Estimated by a model fitted to DFT

Crystal  Symmetry  Case  Theory  Remark  Result
quartz (SiO2)  P3221, No. 154  beryllium at an interstitial site paired with a sodium-on-silicon substitution  estimated hybrid DFT (HSE06)  shallow levels aren't counted  (+/0) donor level above the valence band 2.94 eV
baddeleyite-type HfO2  -  titanium-on-hafnium substitution paired with a tantalum-on-hafnium substitution  ML-estimated hybrid DFT (HSE06)  shallow levels aren't counted  (2-/3-) triple acceptor level above the valence band 5.63 eV
β-Si3N4  -  selenium-on-nitrogen substitution paired with a bromine-on-nitrogen substitution  ML-estimated hybrid DFT (HSE06)  shallow levels aren't counted  (-/3-) transition level above the valence band 5.59 eV
Cu2O  Pn-3m, No. 224  interstitial copper paired with an iron-on-copper substitution  ML-hybrid DFT (HSE06)  shallow levels aren't counted  (+/0) donor level above the valence band 1.17 eV